KTc(CO3)2 in P-1 by ML-r2SCAN → effective mass of a hole (m*h) 10.6 m0
C2H8N6SrS2 in P21/c by ML-r2SCAN+rVV10 → effective mass of a hole (m*h) 5.3 m0
Ru2Zn(SO4)2·6H2O in P21/c by ML-r2SCAN → effective mass of a hole (m*h) 20.1 m0
TcOF5 in Pna21 by ML-r2SCAN+rVV10 → effective mass of a hole (m*h) 28.0 m0
MoZnS4 in Cmm2 by ML-r2SCAN+rVV10 → effective mass of a hole (m*h) 1.06 m0
Al2ZnSiN4 in P21 by ML-r2SCAN → effective mass of a hole (m*h) 1.67 m0
SrK2Br4 in Pbam by ML-r2SCAN+rVV10 → effective mass of a hole (m*h) 3.04 m0
C2H8AgN2O4Re in P-1 by ML-r2SCAN+rVV10 → effective mass of a hole (m*h) 4.9 m0